Estimated by a model fitted to DFT

| Formula | Space group | System | Theory | Remark | Result |
|---|---|---|---|---|---|
| 3C-SiC | - | Co substituting for C and C substituting for Si side by side | ML-predicted HSE06 | - | complex binding energy for total charge 0 2.23 eV |
| rock-salt MgO | - | nearest-neighbor pair of a missing O atom and a Lu_Mg substitution | ML-estimated HSE06 | - | energy lowering upon pairing, Lu_Mg(0) + v_O(0) + e⁻ → Lu_Mg–v_O(-1) 0.78 eV |
| C | Fd-3m | one H atom in an interstitial position as a nearest neighbour of the Li interstitial | ML-predicted HSE06 | - | energy released by the reaction H_i(0) + Li_i(+1) → H_i–Li_i(+1) 1.02 eV |
| rutile tin dioxide | P4₂/mnm, tetragonal | complex of a vanadium interstitial defect and a Zn-on-Sn substitution | estimated HSE06 | - | binding energy (positive if they attract) (between neutral defects) 5.89 eV |
| zircon-type HfSiO4 | - | In on Hf's site next to interstitial Cu | ML-estimated HSE06 | - | binding energy at E_F = the valence band's top 1.05 eV |
| diamond cubic Si | Fd-3m | vanadium (V, which isn't a vacancy) on Si's site next to interstitial Mn | ML-estimated HSE06 | - | binding energy (positive if they attract) (between neutral defects) 1.29 eV |
| bixbyite In2O3 | Ia-3 | Zn on In's site next to interstitial Na | ML-estimated HSE06 | - | binding energy with pair and constituents neutral 2.56 eV |
| Hf0.5Zr0.5O2 in hafnia's polar orthorhombic form, with Hf and Zr in alternate (001) planes | - | Ta substituting for Hf beside As in place of one Zr atom | ML-predicted HSE06 | shallow levels aren't counted | transition level below conduction band (-2/-3) 0.62 eV |